| Crystal | Symmetry | Method | Result |
|---|---|---|---|
| Tc3Al2O | No. 213 | ML-r2SCAN, quasi-harmonic to first order | r²SCAN orientation-averaged coefficient of linear thermal expansion at 300 K 7 ppm/K |
| Li3Zn2Ge4 | No. 194 | ML-r2SCAN, quasi-harmonic to first order | r²SCAN orientation-averaged coefficient of linear thermal expansion at 300 K 18 ppm/K |
| Ti7Co6Ge7Pt7 | R3m | ML-r2SCAN, quasi-harmonic to first order | r²SCAN orientation-averaged coefficient of linear thermal expansion at 300 K 8 ppm/K |
| Lu2Ge3O9 | No. 176 | ML-r²SCAN | orientation-averaged linear expansion coefficient α(300 K) 2 ppm/K |